Nb3Te3Br (R-3), (11-23) surface by ML-r²SCAN+rVV10 => E_vac − E_F 4.54 eV
orthorhombic V5Ga (Cmmm), (131)-oriented surface by ML-r2SCAN => E_vac − E_F 4.68 eV